Surrogate-model predictions

{"formula": "Fm-3m Au(110)/Fm-3m GeTe(111) interface", "xc": "ML-estimated r²SCAN+rVV10", "remark": "this method failed a lab check: work of separation", "work of separation W_sep [J/m²]": 1.25}
{"formula": "Cmce Ga(111)/Pm-3m RuAl(111) interface", "xc": "ML-estimated r²SCAN+rVV10", "work of separation W_sep [J/m²]": 4.78}
{"formula": "I41/amd TaBO4(100) on P-3m1 SrMg2N2(0001)", "xc": "ML-estimated r²SCAN+rVV10", "work of separation W_sep [J/m²]": 1.57}
{"formula": "Pnma TiB(001) on I41/a HfGeO4(001)", "xc": "ML-estimated r²SCAN+rVV10", "remark": "this method failed a lab check: work of separation", "work of separation W_sep [J/m²]": 2.24}
{"formula": "Im-3m Fe(111)/Fm-3m PbTe(111) interface", "xc": "ML-estimated r²SCAN+rVV10", "remark": "this method failed a lab check: work of separation", "work of separation W_sep [J/m²]": 1.82}
{"formula": "P4/mcc TaTe4(100)/Pm-3n V3Ge(110) interface", "xc": "ML-estimated r²SCAN+rVV10", "work of separation W_sep [J/m²]": 2.84}
{"formula": "C2/m In2Ge2O7(110)/P-3m1 SrMg2N2(0001) interface", "xc": "ML-estimated r²SCAN+rVV10", "work of separation W_sep [J/m²]": 1.7}
{"formula": "P6422 TaSi2(10-10)/Pm-3m ZrRu(110) interface", "xc": "ML-estimated r²SCAN+rVV10", "work of separation W_sep [J/m²]": 4.37}